Values estimated by a neural network (not first-principles results).

[ML-r2SCAN+rVV10] amorphous Si0.51Mg0.39Ti0.1O1.61 (remark: a learned potential made the glass): Young's modulus = 92 GPa
[ML-r2SCAN+rVV10] amorphous Ga0.43Te0.3Se0.27 (remark: a learned potential made the glass): Young's modulus = 35.5 GPa
[ML-r2SCAN+rVV10] amorphous Sn0.57Zn0.21Si0.16Zr0.06O1.79 (remark: a learned potential made the glass): Young's modulus = 111 GPa
[ML-r2SCAN+rVV10] amorphous Hf70Si19Y11 oxide (remark: a learned potential made the glass): Young's modulus = 128 GPa
[ML-r2SCAN] amorphous Fe0.47Co0.25Ni0.23Ti0.05 (remark: a learned potential made the glass; the modulus is about 15% above a fully relaxed glass's): Young's modulus = 147 GPa
[ML-r2SCAN+rVV10] amorphous Sn76In11Si8Ta5 oxide (remark: a learned potential made the glass): Young's modulus = 119 GPa
[ML-r2SCAN] amorphous Fe0.57Si0.28Ba0.15 (remark: a learned potential made the glass; the modulus is about 15% above a fully relaxed glass's): Young's modulus = 70 GPa
[ML-r2SCAN+rVV10] amorphous P0.79Si0.21 (remark: a learned potential made the glass): Young's modulus = 37.9 GPa
[ML-r2SCAN] amorphous Fe0.72Zr0.12B0.09Ga0.07 (remark: a learned potential made the glass; the modulus is about 15% above a fully relaxed glass's): Young's modulus = 129 GPa
[ML-r2SCAN+rVV10] amorphous Si0.46Al0.28P0.26O1.99 (remark: a learned potential made the glass): Young's modulus = 67 GPa
[ML-r2SCAN] amorphous Ti0.73Al0.14Si0.13 (remark: a learned potential made the glass; the modulus is about 15% above a fully relaxed glass's): Young's modulus = 124 GPa
[ML-r2SCAN+rVV10] amorphous S30In11Si59 (remark: a learned potential made the glass): Young's modulus = 62 GPa
[ML-r2SCAN+rVV10] amorphous La44Hf32Nb24 oxide (remark: a learned potential made the glass): Young's modulus = 95 GPa
[ML-r2SCAN+rVV10] amorphous silicon aluminum zirconium oxynitride (Al/(Si+Al+Zr) = 0.39, Zr/(Si+Al+Zr) = 0.14, N/(N+O) = 0.35) (remark: a learned potential made the glass): Young's modulus = 151 GPa
[ML-r2SCAN] amorphous Cu0.39Sr0.32Au0.29 (remark: a learned potential made the glass; the modulus is about 15% above a fully relaxed glass's): Young's modulus = 39.4 GPa
[ML-r2SCAN+rVV10] amorphous Zn0.46Ta0.3W0.24O1.93 (remark: a learned potential made the glass): Young's modulus = 67 GPa